To the reader: each result here is what a machine-learned model estimates the named functional would give, not a calculation or measurement. Some random noise has been added.

Applied to the Li<sub>i</sub>-Ti<sub>Si</sub> associate in 3C-silicon carbide (F-43m, cubic), estimated HSE06 gives the pair binding energy (neutral defects, positive if bound) as about 0.88 eV.
The estimated HSE06 prediction for the binding energy (positive if they attract) (between neutral defects) of a complex of a Si vacancy and La replacing Ge (V_Si–La_Ge) in zinc-blende SiGe (F4̄3m, #216, an ordered alloy) is about 3.49 eV.
Checked the estimated HSE06 pairing energy (neutral pair from neutral constituents, isolated defects minus complex) for the Br-Ni pair (Br$_\text{O}$–Ni$_\text{i}$) in antiferrodistortive O$_{3}$SrTi and got -0.2 eV.
With estimated HSE06, the E_b (neutral pair from neutral constituents, energy released on pairing) for Re on Ge's site next to interstitial O in diamond-cubic Ge (Fd-3m) is 0.6 eV.
Turning to the Sb(0001)/A-type sesquioxide-structured La2O3(0001) interface after the addition of 5.0e14 O atoms per square centimetre (remark: this method failed a lab check: a work of adhesion's change between two substrates), the estimated r2SCAN+rVV10 work of separation (relaxed, with the impurity staying on whichever surface gives the lower energy) amounts to about 1.0 J/m2.
Method: estimated HSE06; property: sequential binding energy (energy with which the preformed neutral cluster holds one further neutral interstitial); structure: an extra Sc atom between lattice sites bound to the dopant-decorated vacancy Al4V in diamond cubic Si (Fd-3m); value: 0.8 eV.
According to estimated r2SCAN, the dopant segregation energy for the Lu/Si(111) heterointerface hosting Fe at an interstitial site (remark: an idealized interface) equals -2.2 eV.
The predicted interface segregation energy (lowest-energy interface site minus semiconductor bulk site) for a substitutional P atom located at the Si(110)/Ni2Ge (Co2Si type) boundary (remark: an idealized interface), using estimated r2SCAN, is -0.7 eV.
Result for the Ir(001)/Al2O3(0001) (corundum type) boundary decorated with 5.1 atoms of N per square nanometre (remark: not checked against measurements), estimated r2SCAN level, separation energy per unit area (after relaxation, impurity kept on the side that minimizes the energy): about 0.9 J/m2.
The estimated r2SCAN functional places the segregation energy (negative when the best interface site is more stable than a site inside the semiconductor) for a single C atom replacing Si at the junction of TiPt3 (relaxed from COD 1539263) and Si(111) (remark: an idealized interface) at about -0.4 eV.
When a silicon–zirconium defect pair (Si_{O}–Zrᵢ) in corundum (Al₂O₃) is treated with estimated HSE06, the binding energy for neutral defects (isolated defects minus complex) is 5.3 eV.
In estimated r2SCAN, the interfacial segregation energy (energy at the preferred interface site, taking the semiconductor interior as zero) associated with a single F interstitial at the plane of contact between Tl and Ge(110) (remark: an idealized interface) is -1.7 eV.
With estimated HSE06, the binding energy (positive if they attract) (between neutral defects) for the Bᵢ–Pd(Zn) pair in zinc blende ZnS is 3.7 eV.
The estimated HSE06 prediction for the binding energy (energy released on pairing) for neutral defects of B on Si's site next to Nb on Si's site in 4H-SiC (P63mc) is 3.1 eV.
Based on estimated HSE06, the association energy (neutral defects, positive = bound) for a vacancy of N next to Ca on Si's site in Si2N2O (Cmc21) is estimated at about 3.87 eV.
Within the estimated r2SCAN approximation, the work of separation (relaxed separated slabs minus the joined interface, per unit area, with the impurity on its preferred side) for the In(101)/MnP-structured NiSi(011) junction incorporating 1.2e15 atoms/cm² of Cr (remark: not checked against measurements) takes the value about 2.4 J/m2.
For a system consisting of the complex formed by Pd in an interstitial position and S in an interstitial position (Pd<sub>i</sub>–S<sub>i</sub>) in elemental silicon, the estimated HSE06 binding energy (energy released on pairing) for neutral pair from neutral constituents is about 0.8 eV.
According to estimated r2SCAN+rVV10, the work of separation (relaxed, with the impurity staying on whichever surface gives the lower energy) for MnP-structured PdSi(011) covered first with 5.7e14 Al atoms per square centimetre and then with Re(0001) (remark: this method has passed no lab check, and failed one on pairs that react) equals 3.39 J/m2.
